# Neural-network predictions for real and hypothetical materials

Task: estimate the ML-r²SCAN result for Ni₃Ga₃TiSc₂Zr₅ in Pmm2, no. 25.
Answer: unscreened plasma frequency 2.32 eV

Task: estimate the ML-r²SCAN result for Zn₂Au₃La in P6/mmm, no. 191.
Answer: unscreened plasma frequency 5.49 eV

Task: estimate the ML-r²SCAN result for SnNi₅Mn₂ in Pbam, no. 55.
Answer: unscreened plasma frequency 4.06 eV

Q: What does ML-r²SCAN give for Ti6Al2TlIn8Bi2 in C2/m?
A: The unscreened plasma frequency is 2.40 eV.

Task: estimate the ML-r²SCAN result for Si₆ON in R3̄, no. 148.
Answer: unscreened plasma frequency 1.95 eV

Task: estimate the ML-r2SCAN+rVV10 result for La₄As₂PTe in P2/m, no. 10.
Answer: unscreened plasma frequency 3.22 eV

Q: What does ML-r²SCAN give for In₇Ag₂Ca₃ in P4₂/mcm, no. 132?
A: The unscreened plasma frequency is 5.13 eV.

Task: estimate the ML-r²SCAN result for Ir₂Cs₃O₈ in R3̄m, no. 166.
Answer: unscreened plasma frequency 0.40 eV

Q: What does ML-r²SCAN give for Ni₂Zr₂Ge in P4/mbm, no. 127?
A: The unscreened plasma frequency is 3.48 eV.

Task: estimate the ML-r²SCAN result for Hf3Fe9PbSe6 in Imm2.
Answer: unscreened plasma frequency 1.24 eV

Task: estimate the ML-r²SCAN result for Nb₃Ga₃Sn₃Te₄Rh₂ in R3̄, no. 148.
Answer: unscreened plasma frequency 1.36 eV

Task: estimate the ML-r²SCAN result for MoSb₂Fe in Fm3̄m, no. 225.
Answer: unscreened plasma frequency 3.08 eV